Task: estimate the ML-r²SCAN+rVV10 result for amorphous Ta58Te33La9 oxide (remark: a learned potential made the glass).
Answer: mass per unit volume 6.75 g/cm³

Task: estimate the ML-r²SCAN+rVV10 result for amorphous In0.66Si0.22Pb0.12O1.55 (remark: a learned potential made the glass).
Answer: mass per unit volume 6.13 g/cm³